Estimated by a model fitted to DFT

Hf3Te2(001) [I4/mmm]/Au(111) [Fm-3m] stack
functional: surrogate r²SCAN+rVV10
work per unit area to separate the interface into two free surfaces: 0.79 J m⁻²

MoO3(100) [Pnma]/Rb2S(110) [Fm-3m] stack
functional: surrogate r²SCAN+rVV10
work per unit area to separate the interface into two free surfaces: 0.58 J m⁻²

Pt(001) on Ga2O3(010) (β-gallia structure)
functional: surrogate r²SCAN+rVV10
remark: this method failed a lab check: a work of adhesion's change between two substrates
reversible work per unit area to separate the interface into two free surfaces: 1.97 J m⁻²

TmAu(100) [Pm-3m]/La(0001) [P63/mmc] stack
functional: surrogate r²SCAN+rVV10
work per unit area to separate the interface into two free surfaces: 2.63 J m⁻²

InP(110) [F-43m]/Cu2CdGeTe4(110) [I-42m] stack
functional: surrogate r²SCAN+rVV10
work per unit area to separate the interface into two free surfaces: 0.83 J m⁻²

MoTe2(001) [P21/m]/Fe3Al2Si3(001) [P-1] stack
functional: surrogate r²SCAN+rVV10
remark: this method failed a lab check: work of separation
work per unit area to separate the interface into two free surfaces: 1.18 J m⁻²

TaNi3(001) [Pmmn]/CuSe2(001) [Pnnm] stack
functional: surrogate r²SCAN+rVV10
work per unit area to separate the interface into two free surfaces: 2.9 J m⁻²

P42/nmc HfO2(100) on Ama2 Sr2GeSe4(100)
functional: surrogate r²SCAN+rVV10
work per unit area to separate the interface into two free surfaces: 0.92 J m⁻²

R-3m PdCoO2(0001) on Pm-3n V3Sb(110)
functional: surrogate r²SCAN+rVV10
work per unit area to separate the interface into two free surfaces: 5.91 J m⁻²

NbN(10-11) [P-6m2]/SnO2(100) [P42/mnm] stack
functional: surrogate r²SCAN+rVV10
remark: this method failed a lab check: work of separation
work per unit area to separate the interface into two free surfaces: 3.81 J m⁻²

Ag(111) [Fm-3m]/ErAs(100) [Fm-3m] stack
functional: surrogate r²SCAN+rVV10
work per unit area to separate the interface into two free surfaces: 1.39 J m⁻²

TbHg(111) [Pm-3m]/NbSi2(10-11) [P6222] stack
functional: surrogate r²SCAN+rVV10
work per unit area to separate the interface into two free surfaces: 2.93 J m⁻²

Ir(110) [Fm-3m]/Co2MnSi(211) [Fm-3m] stack
functional: surrogate r²SCAN+rVV10
work per unit area to separate the interface into two free surfaces: 5.57 J m⁻²

I41/amd Sn(110) on Fm-3m Rh2P(110)
functional: surrogate r²SCAN+rVV10
work per unit area to separate the interface into two free surfaces: 2.41 J m⁻²

MgSiAs2(101) [I-42d]/Mg2NF(001) [I41/amd] stack
functional: surrogate r²SCAN+rVV10
work per unit area to separate the interface into two free surfaces: 0.85 J m⁻²

ZrW2(111) [Fd-3m]/Os(0001) [P63/mmc] stack
functional: surrogate r²SCAN+rVV10
work per unit area to separate the interface into two free surfaces: 6.42 J m⁻²

Mg(0001) [P63/mmc]/SrN6(011) [Fddd] stack
functional: surrogate r²SCAN+rVV10
remark: this method failed a lab check: work of separation
work per unit area to separate the interface into two free surfaces: 0.36 J m⁻²

Fm-3m TaC(100) on R-3 ScCl3(0001)
functional: surrogate r²SCAN+rVV10
remark: this method failed a lab check: work of separation
work per unit area to separate the interface into two free surfaces: 0.39 J m⁻²

Pnma MoGe2(100) on I4/mmm Th2N2Te(101)
functional: surrogate r²SCAN+rVV10
remark: this method failed a lab check: work of separation
work per unit area to separate the interface into two free surfaces: 1.23 J m⁻²

Pm-3m YZn(100) on P-3m1 SnSe2(0001)
functional: surrogate r²SCAN+rVV10
remark: this method failed a lab check: work of separation
work per unit area to separate the interface into two free surfaces: 4.33 J m⁻²

YMg(110) [Pm-3m]/RuAl(110) [Pm-3m] stack
functional: surrogate r²SCAN+rVV10
work per unit area to separate the interface into two free surfaces: 3.44 J m⁻²

Au(100) [Fm-3m]/TiPtSn(100) [F-43m] stack
functional: surrogate r²SCAN+rVV10
remark: this method failed a lab check: work of separation
work per unit area to separate the interface into two free surfaces: 2.58 J m⁻²

AlF3(11-20) [R-3c]/GeO2(01-11) [P3121] stack
functional: surrogate r²SCAN+rVV10
work per unit area to separate the interface into two free surfaces: 1.32 J m⁻²

HoTl(110) [Pm-3m]/SiC2N4(110) [Pn-3m] stack
functional: surrogate r²SCAN+rVV10
remark: this method failed a lab check: work of separation
work per unit area to separate the interface into two free surfaces: 1.2 J m⁻²